compound; symmetry; theory; ΔEf [eV/atom]
BaCdCoSn2P6; P1; ML-r2SCANh; -0.33
AuCl3; Fd-3m, cubic; ML-r2SCAN+rVV10; -0.40